Estimates for ideal, clean interfaces

We ran estimated r²SCAN+rVV10 on the C2/m CuAl(101̄)/Pm3̄m YPt₃(100) interface and found that its interfacial work of separation is 4.61 J/m².